Estimates for ideal, clean interfaces

| formula | method | remark | ideal work of separation (W_sep) [J/m2] |
|---|---|---|---|
| tetragonal Cu2CdSnS4(103)/rhombohedral La4Ti3O12(0001) stack | estimated r2SCAN+rVV10 | - | 0.72 |
| cubic MgTe2(100)/cubic CaO(100) stack | estimated r2SCAN+rVV10 | - | 0.39 |
| Fddd TiSi2(010) on Pnma PbBr2(001) | estimated r2SCAN+rVV10 | this method failed a lab check: work of separation | 0.78 |
| cubic Sc2O3(110)/rhombohedral GaF3(10-14) stack | estimated r2SCAN+rVV10 | - | 2.13 |
| I41/amd Mo2N(001) on Pm-3m RuAl(111) | estimated r2SCAN+rVV10 | - | 4.03 |
| cubic Rb2PtCl6(111)/rhombohedral RbDyS2(0001) stack | estimated r2SCAN+rVV10 | - | 0.35 |
| hexagonal Sr(0001)/rhombohedral Bi4Se3(0001) stack | estimated r2SCAN+rVV10 | - | 1.61 |
| rhombohedral Zr3O(0001)/trigonal AlPO4(0001) stack | estimated r2SCAN+rVV10 | this method failed a lab check: work of separation | 2.45 |
| Fm-3m CaSe(100) on Fm-3m SnF3(100) | estimated r2SCAN+rVV10 | - | 0.62 |
| cubic YNi2(100)/orthorhombic SrNbO3(010) stack | estimated r2SCAN+rVV10 | - | 2.31 |
| cubic V3Si(100)/monoclinic LaNbO4(110) stack | estimated r2SCAN+rVV10 | this method failed a lab check: work of separation | 1.62 |
| orthorhombic Nb2B3(010)/cubic MgPd(100) stack | estimated r2SCAN+rVV10 | - | 4.57 |